Estimated by a model fitted to DFT

| Crystal | Space group | Case | Method | Remark | Result |
|---|---|---|---|---|---|
| wurtzite AlN | P63mc | In_Al substitutional defect immediately neighbouring the C_N substitutional defect | ML-estimated HSE06 | - | binding energy, neutral complex from neutral partners 0.36 eV |
| silicon | - | Cl_i-Cu_i pair | ML-HSE06 | - | binding energy in the neutral charge state 0.88 eV |
| monoclinic HfO2 | - | single Ti atom replacing Hf paired with the W-on-Hf substitution at nearest-neighbour distance | ML-estimated HSE06 | - | complex binding energy, Ti_Hf(-2) + W_Hf(-1) → Ti_Hf–W_Hf(-3) -0.37 eV |
| wurtzite GaN | - | nearest-neighbour pair of one La atom in place of a host Ga atom and As occupying one Ga site | ML-estimated HSE06 | - | binding energy for all-neutral constituents 0.47 eV |
| monoclinic Ga2O3 | - | Sr on the Ga site beside a Sn atom occupying a Ga site | ML-HSE06 | - | binding energy (positive if they attract) (between neutral defects) 3.67 eV |
| diamond | - | V_C defect immediately neighbouring I on the C sublattice | ML-HSE06 | shallow levels aren't counted | (-1/-2) level measured from the valence band maximum 5.13 eV |
| AlAs | F-43m | vacancy-assisted Si on As sites (with V_As) in charge state +2, zinc-blende | estimated HSE06 | - | rate-limiting migration barrier 2.3 eV |
| zinc-blende CdTe | F-43m | substitutional Sr on the Cd site adjacent to the Cl-on-Te substitution | ML-predicted HSE06 | - | binding energy (positive if they attract) (Fermi level at the conduction band's bottom) 0.41 eV |
| h-BN | P63/mmc | Be substituting for B adjacent to an extra F atom between lattice sites | estimated HSE06 | - | binding energy at E_F = the valence band's top 1.57 eV |
| monoclinic ZrO2 | P21/c | complex of As on the Zr site and a Mn interstitial | ML-predicted HSE06 | shallow levels aren't counted | energy of the 0/-1 transition above the valence band top 3.93 eV |
| wurtzite ZnO | - | Fe in interstitial configuration with charge +3 | surrogate r2SCAN | - | hopping barrier for long-range diffusion 0.82 eV |
| zinc-blende SiGe | - | nearest-neighbour pair of the H interstitial and F on the Si sublattice, an ordered alloy | ML-HSE06 | - | binding energy of the -1 complex 1.56 eV |
| zinc-blende GaSb | F-43m | As in place of one Sb atom paired with Cl substituting for Sb | ML-HSE06 | shallow levels aren't counted | transition level above valence band (+2/+1) 0.34 eV |
| fluorite calcium fluoride | - | vanadium at an interstitial site adjacent to B replacing Ca | estimated DFT-HSE06 | - | binding energy Eb for neutral pair from neutral constituents (positive if bound) 2.97 eV |
| InGaZnO4 | P2/m | Re interstitial [+1], ordered crystalline | ML-estimated HSE06 | - | activation energy for migration 1.42 eV |
| TiO2 | - | Re_Ti–V_Ti pair [-1], anatase | ML-predicted r2SCAN | - | migration energy 2.79 eV |
| α-Al2O3 | R-3c | C_Al-F_i pair | estimated HSE06 | - | energy gain upon C_Al(+1) + F_i(-1) → C_Al–F_i(0) 1.89 eV |
| zinc-blende ZnS | F-43m | Ba occupying one Zn site in the first coordination shell of Zr substituting for Zn | estimated HSE06 | - | complex binding energy, Ba_Zn(0) + Zr_Zn(+2) → Ba_Zn–Zr_Zn(+2) 0.18 eV |
| cubic Sc2O3 | Ia-3 | Be on Sc's site next to In on Sc's site | ML-predicted HSE06 | - | E_B (neutral) 0.17 eV |
| InGaAs2 | - | Co(i) carrying total charge +2, ordered zinc-blende | ML-r2SCAN | - | migration barrier 0.51 eV |
| bulk 2H-WSe2 | - | C on W's site next to Ni on W's site | ML-estimated HSE06 | - | binding energy of the neutral pair 0.31 eV |
| rock-salt MgO | - | nearest-neighbour configuration of K at an interstitial site and an interstitial Co atom | ML-estimated HSE06 | - | pair binding energy at total charge +2 -0.28 eV |
| zinc-blende InP | - | nearest-neighbor pair of an Y_In substitution and a C_P substitution | ML-estimated HSE06 | - | binding energy (positive if they attract) (C_P(-1) + Y_In(0) + h⁺ → C_P–Y_In(0)) 0.15 eV |
| 4H-SiC | - | one Se atom in place of a host C atom as a nearest neighbour of substitutional O on the C site | surrogate HSE06 | - | equilibrium binding energy at mid-gap -0.09 eV |
| α-quartz SiO2 | P3221 | Ga on Si's site next to interstitial H | ML-predicted HSE06 | shallow levels aren't counted | ε(0/-2) above the valence band maximum 6.44 eV |
| β-Si3N4 | - | complex of Ga replacing a Si atom and an O atom at an interstitial site | estimated HSE06 | - | binding energy (positive if they attract) (between neutral defects) 0.49 eV |
| litharge-type SnO | - | Ti(i) in the +4 charge state | estimated r2SCAN | - | migration enthalpy 1.11 eV |
| zinc-blende GaAs | - | molybdenum atom occupying a gallium site beside carbon at an arsenic site | surrogate HSE06 | shallow levels aren't counted | 0/-1 level relative to the VBM 1.09 eV |
| zinc-blende GaP | - | Be on the Ga sublattice directly beside Mo occupying one Ga site | ML-estimated HSE06 | - | Fermi-level-dependent binding energy at mid-gap 0.41 eV |
| HfZrO4 | Pc | aluminum substituting for hafnium paired with a Na_Hf substitution, an ordered alloy | ML-HSE06 | - | binding energy, neutral complex from neutral partners 1.41 eV |
| tetragonal SrTiO3 | - | nearest-neighbour configuration of the As_O substitutional defect and one Na atom in place of a host Sr atom | surrogate HSE06 | shallow levels aren't counted | depth of the +4/+2 level below the CBM 1.81 eV |
| cubic In2O3 | - | nearest-neighbor pair of Cl on the O site and Al on the In site | estimated HSE06 | - | binding energy evaluated at the conduction band's bottom 0.38 eV |